Surrogate-model predictions

surrogate r2SCAN+rVV10 predicts that the Pbcm TlF(100)/Aem2 Bi2TeO5(100) interface has a work of interfacial separation of 0.23 J/m².
surrogate r2SCAN+rVV10 gives the I4/mmm NbPd3(001)/Fm-3m YN(100) interface (remark: this method failed a lab check: work of separation) a work of interfacial separation of 2.17 J/m².
surrogate r2SCAN+rVV10 predicts that the P-6m2 WC(10-11)/Pm-3m NbIr3(110) interface has a work of interfacial separation of 5.6 J/m².
surrogate r2SCAN+rVV10 gives the I41/amd CaCrO4(100)/P63mc CdSe(10-10) interface a work of interfacial separation of 0.34 J/m².
surrogate r2SCAN+rVV10 predicts that the Fm-3m NaBr(110)/P21/c Ca3WO6(001) interface has a work of interfacial separation of 0.64 J/m².
surrogate r2SCAN+rVV10 gives the Pm-3m TiTc(111)/F-43m GaP(110) interface (remark: this method failed a lab check: work of separation) a work of interfacial separation of 3.42 J/m².
surrogate r2SCAN+rVV10 predicts that the Pm-3m CsPbCl3(110)/Pnma NdRhO3(001) interface has a work of interfacial separation of 1.11 J/m².
surrogate r2SCAN+rVV10 predicts that Fm-3m TiC(100) on Pnnm CaCl2(110) (remark: this method failed a lab check: work of separation) has a work of interfacial separation of 0.31 J/m².
surrogate r2SCAN+rVV10 predicts that the P-6m2 TaN(11-20)/F-43m InAs(111)A interface (remark: this method failed a lab check: work of separation) has a work of interfacial separation of 1.74 J/m².
surrogate r2SCAN+rVV10 predicts that the Fm-3m NiSi2(111)/P-3m1 CaCd2As2(0001) interface (remark: this method failed a lab check: work of separation) has a work of interfacial separation of 1.02 J/m².
surrogate r2SCAN+rVV10 gives P-3m1 Ta2C(10-10) on Im-3m Na(110) a work of interfacial separation of 1.88 J/m².
surrogate r2SCAN+rVV10 predicts that P4/mbm Nb3Si2(100) on Fm-3m Rb2Se(111) (remark: this method failed a lab check: work of separation) has a work of interfacial separation of 0.87 J/m².
surrogate r2SCAN+rVV10 predicts that the Pm-3m PaIr3(100)/Pnma SrHfO3(101) interface (remark: this method failed a lab check: work of separation) has a work of interfacial separation of 2.83 J/m².
surrogate r2SCAN+rVV10 gives the P63mc ZnO(0001)B/Pmc21 InGaN2(010) [wurtzite (10-10)] interface a work of interfacial separation of 2.4 J/m².
surrogate r2SCAN+rVV10 predicts that Fm-3m La(100) on Fm-3m NdN(100) (remark: this method failed a lab check: work of separation) has a work of interfacial separation of 1.81 J/m².
surrogate r2SCAN+rVV10 gives the I-42d AgGaSe2(101)/I-42d CdSnP2(101) interface a work of interfacial separation of 0.83 J/m².
surrogate r2SCAN+rVV10 predicts that the Pm-3m FeNi3(111)/Pm-3m NbRh3(111) interface has a work of interfacial separation of 4.56 J/m².
surrogate r2SCAN+rVV10 predicts that the P6/mmm ZrB2(10-11)/P213 RhSi(100) interface has a work of interfacial separation of 3.6 J/m².
surrogate r2SCAN+rVV10 predicts that I4/mcm Pt3Ge(112) on Im-3m Mo(110) has a work of interfacial separation of 4.73 J/m².
surrogate r2SCAN+rVV10 gives Pm-3m Sc3InN(100) on Pm-3m NbIr3(100) a work of interfacial separation of 4.64 J/m².
surrogate r2SCAN+rVV10 predicts that the Pm-3m YPt3(111)/P4/nmm PbClF(001) interface (remark: this method failed a lab check: work of separation) has a work of interfacial separation of 0.83 J/m².
surrogate r2SCAN+rVV10 predicts that the P42/mnm MoO2(100)/I4/mcm CuAl2(211) interface has a work of interfacial separation of 1.65 J/m².
surrogate r2SCAN+rVV10 predicts that the I4/mcm Ta2Ni(211)/P-3m1 MgBr2(0001) interface (remark: this method failed a lab check: work of separation) has a work of interfacial separation of 0.39 J/m².
surrogate r2SCAN+rVV10 predicts that the P63/mmc TaS2(0001)/Fd-3m MgAl2O4(111) interface (remark: this method failed a lab check: work of separation) has a work of interfacial separation of 1.1 J/m².